Machine-learning estimates for possibly hypothetical materials (not calculations):

1. Ni2 Pd1 Sn4 (R-3m, #166): ML-r²SCAN quasi-static Q_LSPR (−ε_1/ε_2) at 633 nm 0.07
2. Cu3 Pd1 S4 (P4_2/mnm, #136): ML-r²SCAN quasi-static Q_LSPR (−ε_1/ε_2) at 633 nm 0.26
3. Ga2 In3 Pt8 (P-4m2, #115): ML-r²SCAN quasi-static Q_LSPR (−ε_1/ε_2) at 633 nm 0.24
4. TmPt2B (Pnma): ML-r²SCAN quasi-static Q_LSPR (−ε_1/ε_2) at 633 nm 0.00
5. Co1 Rh5 (Cmmm, #65): ML-r²SCAN quasi-static Q_LSPR (−ε_1/ε_2) at 633 nm 0.89
6. Au4 Ca1 Ni1 Sn2 (R-3m, #166): ML-r²SCAN quasi-static Q_LSPR (−ε_1/ε_2) at 633 nm 0.41
7. Al1 Cu1 Pt1 (I4mm, #107): ML-r²SCAN quasi-static Q_LSPR (−ε_1/ε_2) at 633 nm 1.02
8. Au8 Ba1 Pt4 (I4/mmm, #139): ML-r²SCAN quasi-static Q_LSPR (−ε_1/ε_2) at 633 nm 0.23
9. Ag2 La1 Pd1 (Cmcm, #63): ML-r²SCAN quasi-static Q_LSPR (−ε_1/ε_2) at 633 nm 0.18
10. Ga6 Ge3 Y2 (P-62m, #189): ML-r²SCAN quasi-static Q_LSPR (−ε_1/ε_2) at 633 nm 0.16
11. Mg1 Ti1 Zr2 (P4/mmm, #123): ML-r²SCAN quasi-static Q_LSPR (−ε_1/ε_2) at 633 nm 0.24
12. Pt3Sb7 (C2/m): ML-r²SCAN quasi-static Q_LSPR (−ε_1/ε_2) at 633 nm 0.00
13. Ba2 In4 Pd1 Sr3 (P-4m2, #115): ML-r²SCAN quasi-static Q_LSPR (−ε_1/ε_2) at 633 nm 0.54
14. Au3 Mn2 Sc2 (R-3m, #166): ML-r²SCAN quasi-static Q_LSPR (−ε_1/ε_2) at 633 nm 0.23
15. Co1 P4 Zn3 (I-42m, #121): ML-r²SCAN+rVV10 quasi-static Q_LSPR (−ε_1/ε_2) at 633 nm 0.13
16. EuCaRh2O2 (P-4m2): ML-r²SCAN quasi-static Q_LSPR (−ε_1/ε_2) at 633 nm 0.25